Estimates for ideal, clean interfaces

With surrogate r²SCAN+rVV10, we obtain for the Mo-terminated MoB$_{2}$ (0001)–Cr (110) interface (remark: this method has passed no lab check, and failed one on pairs that react) a reversible work per unit area to separate the interface into two free surfaces of 4.71 J/m^2.

Calculations on the YTaO$_{4}$ (010)–Ga (010) interface with surrogate r²SCAN+rVV10 (remark: this method failed a lab check: a work of adhesion's change between two substrates) yield a reversible work per unit area to separate the interface into two free surfaces of 0.66 J/m^2.